Estimates for ideal, clean interfaces

At the ML-estimated r2SCAN+rVV10 level, orthorhombic Sb2Se3(100) covered by cubic BaMoO3(110) (remark: this method failed a lab check: work of separation) shows a work of separation of 0.81 J/m².
According to ML-estimated r2SCAN+rVV10, Fm-3m Rh(110) on I4/mcm Ta2B(001) has a work of separation of 5.85 J/m².